Calculated results with some random noise added

We ran approximate HSE06 on a nearest-neighbor pair of substitutional Zn on the Al sublattice and a N_O substitution in α-Al2O3 and found that its -1/-2 ionization level above the VBM is 3.98 eV. We ran approximate HSE06 on a complex of Al substituting for Hf and the Si_Hf substitutional defect at nearest-neighbour separation in monoclinic HfO2 and found that its energy of the 0/-1 transition below the conduction band bottom is 4.61 eV. When Sn on C's site next to interstitial H in C (space group Fd-3m) is calculated with approximate HSE06, the Fermi-level-dependent binding energy at the conduction band's bottom is -0.04 eV. When the -4 state of substitutional Mg on the In sublattice diffusing with a In vacancy in InP (space group F-43m) (zinc-blende) is calculated with approximate r2SCAN (remark: The guest and the vacancy have formal charges of one sign, so they may repel, and be kept together only by the definition; In r2SCAN a form with the empty site further from the guest, or the host further rearranged, lies up to 0.2 eV below the lowest compact form), the migration enthalpy (in all three dimensions) is 1.12 eV. We ran approximate r2SCAN on vacancy-mediated S_O (V_O partner) with charge 0 in GeO2 (rutile) and found that its energy barrier for diffusion (excluding formation) (in all three dimensions) is 3.28 eV. When the nearest-neighbour pair of the Zn-on-Si substitution and Bi at a site normally held by Si in diamond cubic Si (space group Fd-3m) is calculated with approximate HSE06, the (0/-1) level measured from the valence band maximum is 0.27 eV. When C on N's site next to P on Si's site in β-Si3N4 is calculated with approximate HSE06, the transition level above valence band (0/-2) is 4.76 eV. When substitutional Sn on the B sublattice diffusing with a B vacancy in charge state -2 in BAs (space group F-43m) (zinc-blende) is calculated with approximate HSE06 (remark: The r2SCAN search in 216 sites also met a path whose top is at only about 3.6 eV), the activation energy for migration (in all three dimensions) is 4.15 eV. We ran approximate HSE06 on a complex of substitutional C on the O site and a vacancy on the O sublattice at nearest-neighbour separation in bixbyite In2O3 (space group Ia-3) and found that its binding energy for E_F pinned at the conduction band's bottom is 1.46 eV. When Li at a site normally held by Mg as a nearest neighbour of Ga on the Mg sublattice in MgO (space group Fm-3m) is calculated with approximate HSE06, the ε(0/-2) − E_V is 6.59 eV. We ran approximate HSE06 on interstitially diffusing Cu [+1] in Hf0.5Zr0.5O2 in hafnia's polar orthorhombic form, with Hf and Zr in alternate (001) planes and found that its migration enthalpy (along [1 0 0]) is 1.65 eV. When B on Si's site next to P on Si's site in 4H-SiC is calculated with approximate HSE06, the binding energy (positive if they attract) (Fermi level at the conduction band's bottom) is 0.45 eV. When the O vacancy with a single H interstitial as its nearest neighbour in tetragonal SrTiO3 (space group I4/mcm) is calculated with approximate HSE06 (remark: sensitive to the host's soft mode; the perfect host can distort, which the reference lacks; the atom fills the vacancy), the +3/+1 level relative to the VBM is 2.29 eV. When interstitially diffusing Ge carrying total charge +4 in GaN (space group P63mc) (wurtzite) is calculated with approximate HSE06 (remark: In r2SCAN a form with the displaced host atom further from the guest, or the host further rearranged, lies up to 0.5 eV below the lowest compact form), the rate-limiting migration barrier (within the (0 0 1) plane) is 2.04 eV. When the Sr-on-La substitution and the Sr-on-La substitution side by side in rhombohedral LaAlO3 is calculated with approximate HSE06 (remark: the host may rearrange around Sr_La–Sr_La(+1)), the complex binding energy for total charge +1 is 0.77 eV. We ran approximate HSE06 on B on Si's site next to N on O's site in sinoite (Si2N2O) and found that its complex binding energy for total charge -2 is -1.36 eV.